- a-B-Ca-P-O (cation ratio B:Ca:P = 54:28:18): ML-DFT (r2SCAN) (remark: a learned potential made the glass) zero-frequency dielectric constant 6.57
- YNi on Si(110), with segregated Te: ML-DFT (r2SCAN) interfacial energy -0.79 J/m²